# Learned estimates of DFT results for possibly hypothetical materials (not first-principles results)

Calculations on Fm-3m Pd(100) on P-421m BaTe3(100) with ML-r²SCAN+rVV10 with HSE06 band edges (remark: this method failed a lab check) yield an E_c − E_F at the interface of 0.97 eV.
Calculations on γ′-Cu₃Al (021) on hexagonal Al₅C₃N (0001) with ML-r²SCAN+rVV10 with HSE06 band edges (remark: this method failed a lab check) yield an E_c − E_F at the interface of 0.89 eV.
Calculations on cubic CoSi (100) on cubic ZrO₂ (111) with ML-r²SCAN+rVV10 with HSE06 band edges (remark: this method failed a lab check) yield an E_c − E_F at the interface of 1.34 eV.
Calculations on R-3m Ti5Al2C3(0001) on Pbca ZnAs(001) with ML-r²SCAN+rVV10 with HSE06 band edges (remark: this method failed a lab check) yield an E_c − E_F at the interface of 0.72 eV.
Calculations on cubic Sr₃SnO (100) on half-Heusler HoNiSb (100) with ML-r²SCAN+rVV10 with HSE06 band edges (remark: this method failed a lab check; 4f levels left out) yield an E_c − E_F at the interface of 0.15 eV.
With ML-r²SCAN+rVV10 with HSE06 band edges, we obtain for P-3m1 TiSe2(0001) on Pnma Sr3SiO(100) (remark: this method failed a lab check) an E_c − E_F at the interface of 0.80 eV.
Calculations on rock-salt ThP (100) on tetragonal MgF₂ (100) with ML-r²SCAN+rVV10 with HSE06 band edges (remark: this method failed a lab check) yield an E_c − E_F at the interface of 1.62 eV.
With ML-r²SCAN+rVV10 with HSE06 band edges, we obtain for fcc Cu (111) on orthorhombic LaYO₃ (100) (remark: this method failed a lab check) an E_c − E_F at the interface of 2.89 eV.
Calculations on orthorhombic TiGe₂ (111) on monoclinic La₂Si₂O₇ (001) with ML-r²SCAN+rVV10 with HSE06 band edges (remark: this method failed a lab check) yield an E_c − E_F at the interface of 3.27 eV.
Calculations on hexagonal Ta₂GaC (0001) on trigonal BaMg₂Bi₂ (0001) with ML-r²SCAN+rVV10 with HSE06 band edges (remark: this method failed a lab check) yield an E_c − E_F at the interface of 0.05 eV.
Calculations on Fd-3m Ti2C(100) on R-3m Sb2Te2Se(0001) with ML-r²SCAN+rVV10 with HSE06 band edges (remark: this method failed a lab check) yield an E_c − E_F at the interface of -0.26 eV.
Calculations on cubic LaSe (100) on orthorhombic PtGeSe (010) with ML-r²SCAN+rVV10 with HSE06 band edges (remark: this method failed a lab check) yield an E_c − E_F at the interface of 0.27 eV.
Calculations on tetragonal InBi (001) on monoclinic ZrO₂ (111) with ML-r²SCAN+rVV10 with HSE06 band edges (remark: this method failed a lab check) yield an E_c − E_F at the interface of 1.69 eV.
Calculations on orthorhombic CaAg (111) on cubic SrF₂ (110) with ML-r²SCAN+rVV10 with HSE06 band edges (remark: this method failed a lab check) yield an E_c − E_F at the interface of 1.30 eV.
With ML-r²SCAN+rVV10 with HSE06 band edges, we obtain for Heusler Co₂MnSn (100) on cubic BaZrO₃ (100) (remark: this method failed a lab check) an E_c − E_F at the interface of 1.55 eV.
With ML-r²SCAN+rVV10 with HSE06 band edges, we obtain for hexagonal Hf (0001) on orthorhombic CaZrO₃ (100) (remark: this method failed a lab check) an E_c − E_F at the interface of 0.74 eV.